Zn3CdGe4Se4S6 (space group Pmn2_1) was studied in ML-r2SCAN and r2SCAN+rVV10, where its low-frequency dielectric constant equals 10.5.
Within ML-r2SCAN and r2SCAN+rVV10, Ag2SnTe2 (space group C2/c) is found to have a low-frequency dielectric constant of 52.6.
Within ML-r2SCAN+U and HSE06, Sr3CaFe4O10 (space group Ima2) is found to have a low-frequency dielectric constant of 18.6.
Within ML-r2SCAN+U and HSE06, Ba2GaMoO6 (space group I4/mmm) is found to have a low-frequency dielectric constant of 29.9.
Within ML-r2SCAN and HSE06, Gd4Zr5Sn4O24 (space group P-1) is found to have a low-frequency dielectric constant of 23.5.
Ag2CaGeS4 (space group I-4) was studied in ML-r2SCAN, where its low-frequency dielectric constant equals 9.3.
Sr2Bi2W3SiO16 (space group P-4) was studied in ML-r2SCAN and r2SCAN+rVV10, where its low-frequency dielectric constant equals 24.3.
Within ML-r2SCANh, Ca2Sb2O5 (space group P2_1/m) is found to have a low-frequency dielectric constant of 9.5.
Sr2V2O7 (space group Cmc21) was studied in ML-HSE06, where its low-frequency dielectric constant equals 36.7.
ZnGaPS (space group P3m1) was studied in ML-r2SCAN and r2SCAN+rVV10, where its low-frequency dielectric constant equals 10.0.
ScIn3S4 (space group Cc) was studied in ML-r2SCAN and r2SCAN+rVV10, where its low-frequency dielectric constant equals 26.8.
LiInAs2O7 (space group P21/c) was studied in ML-r2SCAN, where its low-frequency dielectric constant equals 7.7.